Np2O2Te (#139)
functional: ML-HSE06 hybrid DFT
predicted energy band gap: 1.57 eV

SrAg6O8 (#225)
functional: ML-HSE06 hybrid DFT
predicted energy band gap: 0.00 eV

SrNaP3 (#69)
functional: ML-HSE06 hybrid DFT
predicted energy band gap: 0.84 eV

SrZrV2O8 (P-3m1)
functional: ML-GW (G0W0 from r²SCAN)
predicted energy band gap: 5.32 eV

ScLaSr3N4 (#1)
functional: ML-HSE06 hybrid DFT
predicted energy band gap: 1.82 eV

Sn2Pd3Se2 (#166)
functional: ML-HSE06 hybrid DFT
predicted energy band gap: 0.00 eV

Cu3SnO4 (P-1)
functional: ML-HSE06 hybrid DFT
predicted energy band gap: 1.62 eV

C2H6CuBrSe (P21/c)
functional: ML-HSE06 hybrid DFT
predicted energy band gap: 4.00 eV

Hf3Se2 (I4/mmm)
functional: ML-HSE06 hybrid DFT
predicted energy band gap: 0.00 eV

Tl2KCl3 (#71)
functional: ML-HSE06 hybrid DFT
predicted energy band gap: 3.85 eV

Zn2MgSeO6 (#15)
functional: ML-DD-r²SCANH with spin-orbit coupling
predicted energy band gap: 4.70 eV

Ag2CdGeO3S (Cm)
functional: ML-HSE06+D3
predicted energy band gap: 1.36 eV

ZnCa6F12 (#148)
functional: ML-HSE06 hybrid DFT
predicted energy band gap: 3.42 eV

SrMgCoF6 (P-31c)
functional: ML-HSE06 hybrid DFT
predicted energy band gap: 5.32 eV

PtBiCaO4 (#7)
functional: ML-DD-r²SCANH with spin-orbit coupling
predicted energy band gap: 1.18 eV

Cd3Al3MnSi4As11 (#33)
functional: ML-GW (G0W0 from r²SCAN)
predicted energy band gap: 1.90 eV

UBiLiSe4 (#74)
functional: ML-HSE06 hybrid DFT
predicted energy band gap: 1.99 eV

RbAuO4H4 (#23)
functional: ML-HSE06 hybrid DFT
predicted energy band gap: 4.33 eV

Ag18MnN6Ir5O18 (P1)
functional: ML-HSEsol
predicted energy band gap: 0.45 eV

LiMgAsO4 (Pnma)
functional: ML-HSE06+D3
predicted energy band gap: 5.90 eV

Cs2KAmBr6 (Fm-3m)
functional: ML-HSE06 hybrid DFT
predicted energy band gap: 2.73 eV

YRbGeSe3 (#11)
functional: ML-HSE06 hybrid DFT
predicted energy band gap: 1.57 eV

K6Mn2Tl4Po3O18 (C2/m)
functional: ML-HSE06 hybrid DFT
predicted energy band gap: 1.66 eV

C8H12N2O6 (#4)
functional: ML-DD-r²SCANH with spin-orbit coupling
predicted energy band gap: 7.42 eV

YNaP2O7 (#11)
functional: ML-HSE06 hybrid DFT
predicted energy band gap: 7.17 eV

Sr13Ge2As2Se4S8 (Imm2)
functional: ML-HSE06 hybrid DFT
predicted energy band gap: 1.83 eV

Ga2AuKTe4 (#82)
functional: ML-DD-RSH-CAM with spin-orbit coupling
predicted energy band gap: 1.23 eV

La2KSi9As9 (#127)
functional: ML-HSE06 hybrid DFT
predicted energy band gap: 1.34 eV

Pt2TiHf3N (#71)
functional: ML-HSE06 hybrid DFT
predicted energy band gap: 0.00 eV

K6Si12Ge3Mo2H22 (#2)
functional: ML-HSE06 hybrid DFT
predicted energy band gap: 1.77 eV

Sb3Te2 (#166)
functional: ML-HSE06 hybrid DFT
predicted energy band gap: 0.00 eV

Np2Ti3As4S4 (R3)
functional: ML-HSE06 hybrid DFT
predicted energy band gap: 0.03 eV